Neural-network predictions for possibly hypothetical materials (not simulated directly):

amorphous Hf0.53Si0.25Y0.22O1.89 by ML-r²SCAN+rVV10 (remark: a learned potential made the glass) -> density (d) 6.81 g cm⁻³
Nb3InC2 [P63/mmc, no. 194], neutral In vacancy defect (Vac_In), at the In-rich extreme by ML-r2SCAN -> E_f 2.21 eV
W2B on CdZnTe2(110) by ML-r²SCAN with HSE06 band edges (remark: this method failed a lab check) -> ΦBn 0.34 eV
Gd12V8C19 [R-3m, no. 166] by ML-r2SCAN -> rigidity modulus 89 GPa
K2In2BiSb [P4/nmm, no. 129], (111) surface plane by ML-r2SCAN -> specific surface energy 0.25 J/m2
amorphous Si69Ga31 oxide by ML-r2SCAN (remark: a learned potential made the glass) -> total dielectric constant (electronic + ionic) 5.20
amorphous H0.39Si0.23N0.22B0.16 (ρ = 2.153 g/cm³) by ML-r²SCAN+rVV10 (remark: a learned potential made the glass) -> Young's modulus E 109 GPa
tin dioxide (100)/cubic zinc sulfide (110) by ML-r²SCAN+rVV10 with HSE06 band edges -> hole barrier from SnO2 into ZnS -2.10 eV
tungsten diselenide (0001)/zinc oxide (11-20) by ML-r²SCAN+rVV10 with HSE06 band edges -> hole barrier from WSe2 into ZnO 1.47 eV
amorphous Zr0.58La0.3B0.12OxNy (N/(N+O) = 0.42) by ML-r2SCAN (remark: a learned potential made the glass) -> total dielectric constant (electronic + ionic) 25.8
Gd2Al7Si2B10 [P21/m, no. 11] by ML-r2SCAN -> rigidity modulus 104 GPa
amorphous Si0.97Ga0.03O1.985 by ML-r²SCAN+rVV10 (remark: a learned potential made the glass) -> Young's modulus E 67 GPa
amorphous C47B25Si28 at 2.628 g/cm³ by ML-r²SCAN+rVV10 (remark: a learned potential made the glass) -> formation energy E_f 0.21 eV per atom
amorphous N48Nb52 by ML-r2SCAN (remark: a learned potential made the glass) -> density (d) 7.01 g cm⁻³
Dy3CuGeSe7 [P63, no. 173], As atom occupying a Se lattice site (As_Se), under the most favorable growth conditions for the defect by ML-r²SCAN with HSE06 band edges (remark: further charges may be stable) -> formation energy ΔEf with the Fermi level at the center of the bandgap 1.13 eV
BaPbCr2O5 [Pnma, no. 62], vacancy-mediated O self-diffusion, ion charge: 2, path: the easiest by ML-r²SCAN+U on a learned potential's paths -> migration energy barrier 0.62 eV